Machine-learning estimates for real and hypothetical materials (not calculations)

## amorphous Hf51La28Zr21 oxide
ML-r2SCAN+rVV10 results
remark: a learned potential made the glass
gravimetric density: 7.65 g/cm3

## Pt(001)/WO3(−101) interface
ML-r2SCAN+rVV10 with HSE06 band edges results
electron Schottky barrier: 0.11 eV

## amorphous 67.5TiO2–26.5In2O3–6B2O3 (mol%)
ML-r2SCAN+rVV10 results
remark: a learned potential made the glass
ΔEf: -2.72 eV per atom

## hafnium tin sulfide HfSnS3 [Pnma, #62]
ML-hybrid DFT (HSE06) results
electronic dielectric constant: 7.67